# Predictions of a model fitted to DFT for materials that may not exist

compound; symmetry; case; functional; remark; result
trigonal CaBi₂O₆; P3̄1m, No. 162; -; ML-HSE06 with spin-orbit coupling where it matters, over all directions; -; mean electron mass 0.40 m_e
hexagonal Zr₃SiC₂; P6₃/mmc, No. 194; (101̄0) face; ML-r2SCAN; -; adsorption energy of OOH by r2SCAN 1.70 eV
Y2MgIr3Ga4; P-4m2; -; ML-r2SCAN; -; shear modulus 24.1 GPa
NiAl(110) on Nb2O5(100) (B-type pentoxide structure); -; -; ML-r2SCAN+rVV10 with HSE06 band edges; -; electron barrier 0.36 eV
Si₀.₇₁Zn₀.₂₅B₀.₀₄O₀.₆₉₂N₀.₆₉₂ glass; -; -; ML-r2SCAN+rVV10; a learned potential made the glass; Young's modulus 135 GPa
orthorhombic CuScY₂N₄; Cmmm, No. 65; -; ML-r2SCAN; -; shear modulus 100 GPa
monoclinic C₇H₅As₂O₂Re; C2/m, No. 12; -; ML-r2SCAN+rVV10; -; energy of formation -0.12 eV/atom
orthorhombic CaMg₂Te₃; Pnnm, No. 58; (121) face; ML-r2SCAN+rVV10; -; surface energy 0.48 J/m2
tetragonal Al₂Sn(BO₃)₂F₂; I4₁/amd, No. 141; chlorine dopant on an oxygen site (Cl_O); ML-HSE06; further charges may be stable; transition level above valence band (+1/0) 3.69 eV
orthorhombic Ni₂RhPt₅; Pbam, No. 55; (110) face; ML-r2SCAN; -; work function 5.05 eV
orthorhombic Mg₈Au₂In₃; Cmmm, No. 65; -; ML-r2SCAN; -; shear modulus 22.5 GPa
glassy Ga₈₁As₁₀Sb₉; -; -; ML-r2SCAN+D3; a learned potential made the glass; predicted gap without tail states 1.57 eV
monoclinic Mg₂CdTe₃; Cc, No. 9; silver dopant on a cadmium site (Ag_Cd), in the growth that favours it most; ML-r2SCAN+rVV10 with HSE06 band edges; further charges may be stable; formation energy with Fermi level in mid gap 0.26 eV
HfGa₂ in contact with GaAs(110); -; -; ML-r2SCAN; -; interface energy 0.93 J/m²
hexagonal HoTaTi₂B₁₀; P6/mmm, No. 191; -; ML-r2SCAN; without LO-TO splitting; top optical phonon 914 cm-1
AgHg2GaS4; I-42m; La on Hg's site; ML-r2SCAN with HSE06 band edges; further charges may be stable; transition level above valence band (+1/0) 1.18 eV
rhombohedral Na₄La₃VO₈; R3̄m, No. 166; -; ML-r2SCAN+U; -; mean electron mass 8.4 m_e
rhombohedral NaRhO₂; R3̄m, No. 166; (101̄4) face; ML-r2SCAN; -; surface energy 1.19 J/m2
orthorhombic YSeS; Immm, No. 71; -; ML-r2SCAN; -; mean electron mass 0.36 m_e
monoclinic Ti₃BN₂; C2/m, No. 12; -; ML-r2SCAN; -; phonon-limited resistivity at 300 K 25.3 μΩ cm
orthorhombic Mo₂Pt₃; Immm, No. 71; -; ML-r2SCAN; -; bulk modulus 291 GPa
SrPd(PO4)2; I212121; -; ML-r2SCAN; without LO-TO splitting; top optical phonon 1138 cm-1
Ga₅Si₆Sb₅Te₈₄ glass; -; -; ML-r2SCAN+rVV10; a learned potential made the glass; Young's modulus 19.5 GPa
Ta₃₉Si₃₂Sb₂₁Te₈ glass; -; -; ML-r2SCAN+rVV10; a learned potential made the glass; density 9.50 g/cm³
LaLuO₃/KTa₀.₂₅Sb₀.₇₅O₃ heterojunction (substrate: PrScO₃(001)); -; -; an ML model of a dielectric-dependent hybrid + spin-orbit coupling; this method failed a lab check; hole barrier from the first layer into the second 0.81 eV
monoclinic CaHo₂Be₃Zn₃Te₅Se₅; P2₁, No. 4; -; ML-r2SCAN and r2SCAN+rVV10; -; static permittivity 12.0
monoclinic Mo₇CS₁₆; Cm, No. 8; -; ML-r2SCAN+rVV10; without LO-TO splitting; top optical phonon 667 cm-1
orthorhombic Li₂Co(CO₃)₂; Fdd2, No. 43; (110) face, from the bulk band edges; ML-HSE06; -; ionization energy 7.16 eV
amorphous Ta86Al14 oxide; -; -; ML-r2SCAN+rVV10; a learned potential made the glass; Young's modulus 92 GPa
monoclinic Ag₂CdSiSe₃S; Cm, No. 8; phosphorus dopant on a sulfur site (P_S); an ML model of the study of a defect (r2SCAN+rVV10, against HSE06's band edges); further charges may be stable; defect's formation energy in mid-gap, under the growth that favours it 0.83 eV
orthorhombic Ag₂PbPuSe₄; Pnnm, No. 58; -; ML-HSE06; -; predicted band gap 0.21 eV
orthorhombic BaCuSn₂; Cmmm, No. 65; -; ML-r2SCAN; -; energy of formation -0.48 eV/atom